Estimates from a network trained on simulations for real and hypothetical materials (not first-principles results)

compound  theory  remark  rigid work of separation [J/m2]
Mo₃Ba gate on amorphous HfO₂  ML-r2SCAN  a learned potential made the glass  2.2